Surrogate-model predictions

Q: What does ML-predicted r²SCAN+rVV10 give for C2/m Pt3Si(11-1) on P42/mnm ZnF2(101) (remark: this method failed a lab check: work of separation)?
A: The work of separation is 1.04 J m-2.

Q: What does ML-predicted r²SCAN+rVV10 give for hexagonal Hf₂S (0001)/cubic HoTl (111)?
A: The work of separation is 2.74 J m-2.

Q: What does ML-predicted r²SCAN+rVV10 give for monoclinic TaAs₂ (201̄)/scheelite HfGeO₄ (001) (remark: this method failed a lab check: work of separation)?
A: The work of separation is 0.86 J m-2.

Q: What does ML-predicted r²SCAN+rVV10 give for MgGa₂O₄ (001) covered by Y (0001) (remark: this method failed a lab check: a work of adhesion's change between two substrates)?
A: The work of separation is 2.06 J m-2.

Q: What does ML-predicted r²SCAN+rVV10 give for cubic Yb (111)/monoclinic GdNbO₄ (221̄) (remark: this method failed a lab check: work of separation)?
A: The work of separation is 1.64 J m-2.

Task: estimate the ML-predicted r²SCAN+rVV10 result for cubic SrF₂ (111)/rhombohedral B (011̄2).
Answer: work of separation 1.24 J m-2

Task: estimate the ML-predicted r²SCAN+rVV10 result for orthorhombic V₃B₄ (112)/orthorhombic Pt₂Ge₃ (001).
Answer: work of separation 2.45 J m-2

Task: estimate the ML-predicted r²SCAN+rVV10 result for bcc Cs (110)/β-TeO₃ (011̄2) (remark: this method failed a lab check: work of separation).
Answer: work of separation 2.55 J m-2

Q: What does ML-predicted r²SCAN+rVV10 give for cubic PbSe (100)/tetragonal InGaAs₂ (100) [zincblende (110)]?
A: The work of separation is 0.41 J m-2.

Q: What does ML-predicted r²SCAN+rVV10 give for hexagonal La (0001)/FeSi-type PdGa (110)?
A: The work of separation is 2.93 J m-2.

Task: estimate the ML-predicted r²SCAN+rVV10 result for P4/mmm BaNb4O6(001) on P4/nmm BiOF(001) (remark: this method failed a lab check: work of separation).
Answer: work of separation 0.92 J m-2

Q: What does ML-predicted r²SCAN+rVV10 give for P-3m1 Nd2O2Se(0001) on P212121 BeO2H2(101)?
A: The work of separation is 0.86 J m-2.

Task: estimate the ML-predicted r²SCAN+rVV10 result for tetragonal Co₂B (101)/trigonal SrZn₂P₂ (101̄1) (remark: this method failed a lab check: work of separation).
Answer: work of separation 2.06 J m-2

Task: estimate the ML-predicted r²SCAN+rVV10 result for Pm-3m ZrIr3(111) on P212121 Rb2S5(001) (remark: this method failed a lab check: work of separation).
Answer: work of separation 2.07 J m-2

Task: estimate the ML-predicted r²SCAN+rVV10 result for cubic LaSb (100)/scheelite-type CaZnF₄ (001) (remark: this method failed a lab check: work of separation).
Answer: work of separation 0.85 J m-2

Task: estimate the ML-predicted r²SCAN+rVV10 result for tetragonal Bi₂OS₂ (001)/orthorhombic SrHfO₃ (001).
Answer: work of separation 0.6 J m-2